formula, symmetry, case, theory, remark, result
GaSiTe, R-3m, -, ML-r2SCAN meta-GGA, -, shear modulus 18.3 GPa
BaNaSeF, P4/nmm, "Se on F's site, in the growth that favours it most", ML-r²SCAN+rVV10 with HSE06 band edges, further charges may be stable, midgap formation energy 2.23 eV
"amorphous Ge–Si–Te (53 at.% Ge, 6 at.% Si and 41 at.% Te)", -, -, ML-r²SCAN with HSE06's shift, a learned potential made the glass; this method failed a lab check, predicted optical band gap (Tauc) 0.42 eV
Ra4AsBr4, C2/m, -, ML-r²SCAN+rVV10, -, ħω_p 1.89 eV
KYSe2, R-3m, -, ML-HSE06 hybrid DFT, -, ε∞ 4.85
"a-Al2O3/AlZr interface, interfacial oxygen 4.5 nm⁻²", -, -, ML-r2SCAN meta-GGA, a learned potential made the glass; this method failed a lab check, effective work function 3.69 eV
amorphous Sr50Si50 oxynitride with 16% N, -, -, ML-HSE06 hybrid DFT, a learned potential made the glass, predicted band gap including tail states 4.22 eV
I41/amd LuPO4(110) on P63/mmc WSe2(0001), -, -, ML-r²SCAN+rVV10, this method failed a lab check, work per unit area to separate the interface into two free surfaces 0.29 J/m^2
LaAl0.75Sc0.25O3/LaSc0.75Y0.25O3 on KTaO3(001), -, -, an ML model of a dielectric-dependent hybrid + spin-orbit coupling, this method failed a lab check, valence band discontinuity ΔEv (positive if higher in LaAl0.75Sc0.25O3) 0.00 eV
HgIn15O24, P1, -, ML-r2SCAN meta-GGA, -, shear modulus 58 GPa
CdSe (10-10) contacted by ScB12, -, -, ML-r²SCAN with HSE06 band edges, this method failed a lab check, n-type SBH -0.27 eV
Li2Rh2Al, R-3m, (0001) surface, ML-RPBE, -, N adsorption energy (RPBE) -0.07 eV